Calculated results with some random noise added

approximate r2SCAN meta-GGA gives the S–vacancy pair moving on the O sublattice in bixbyite yttrium oxide (Ia$\bar{3}$, No. 206) (net charge 0) (remark: At the highest saddle the closed shell isn't the lowest electronic state) a migration barrier (in all three dimensions) of 2.08 eV. approximate HSE06 hybrid DFT gives a defect pair of an Al substitutional on Hf and a La substitutional on Zr in monoclinic ordered Hf$_{0.5}$Zr$_{0.5}$O$_2$ (Pc, No. 7) (an ordered alloy) (remark: Al_Hf–La_Zr(0) can rearrange into a lower defect; the host may rearrange around Al_Hf–La_Zr(0); Al_Hf–La_Zr can rearrange into a lower defect) a binding energy (positive if they attract) (Al_Hf(0) + La_Zr(0) → Al_Hf–La_Zr(0)) of 1.2 eV. approximate HSE06 hybrid DFT gives a defect pair of an In substitutional on Sn and an Y substitutional on Sn in α-tin monoxide (P4/nmm, No. 129) a binding energy (positive if they attract) (between neutral defects) of 1.34 eV. approximate HSE06 hybrid DFT gives a defect pair of an Al substitutional on Si and a B substitutional on Si in sinoite (disilicon dinitride oxide) a binding energy (positive if they attract) (Al_Si(-1) + B_Si(-1) → Al_Si–B_Si(-2)) of -0.34 eV. approximate HSE06 hybrid DFT gives a defect pair of a Ga substitutional on Al and a Zr substitutional on Al in sapphire (alumina) a binding energy (positive if they attract) (Fermi level at the valence band's top) of -0.11 eV. approximate r2SCAN meta-GGA gives Cr migration by the vacancy mechanism in Mo (Im-3m) (bcc, on Mo's site, paired with a vacancy of Mo) a migration barrier (in all three dimensions) of 0.94 eV. approximate HSE06 hybrid DFT predicts that a defect pair of a Ti substitutional on Zr and a native O interstitial in monoclinic zirconia (P2$_1$/c, No. 14) has a transition level above valence band (0/-2) of 1.99 eV. approximate HSE06 hybrid DFT gives P on Ge's site next to Si on Ge's site in alpha-quartz GeO2 (P3121) (remark: P_Ge–Si_Ge(-1) has rearranged away from the named sites; the host may rearrange around P_Ge–Si_Ge(-1); the host may rearrange around P_Ge(-1)) a binding energy (positive if they attract) (P_Ge(-1) + Si_Ge(0) → P_Ge–Si_Ge(-1)) of 0.06 eV. approximate HSE06 hybrid DFT gives a defect pair of a C substitutional on O and a Li substitutional on Ga in β-gallium oxide (remark: C_O–Li_Ga(+4) has rearranged away from the named sites) a binding energy (positive if they attract) (C_O(+4) + Li_Ga(0) → C_O–Li_Ga(+4)) of 7.29 eV. approximate HSE06 hybrid DFT predicts that a defect pair of a B substitutional on C and a Mg substitutional on Si in 4H-silicon carbide (remark: B_C–Mg_Si(+3) can rearrange into a lower defect; B_C–Mg_Si can rearrange into a lower defect) has a transition level above valence band (+3/-1) of 0.95 eV. approximate HSE06 hybrid DFT gives a defect pair of a Ca substitutional on Ga and an In substitutional on Ga in GaN (gallium nitride) a binding energy (positive if they attract) (Ca_Ga(+1) + In_Ga(0) → Ca_Ga–In_Ga(+1)) of 0.1 eV. approximate HSE06 hybrid DFT predicts that a defect pair of an Al substitutional on Si and a N substitutional on O in alpha-quartz silica has a binding energy (positive if they attract) (Al_Si(0) + N_O(+1) → Al_Si–N_O(+1)) of 1.51 eV.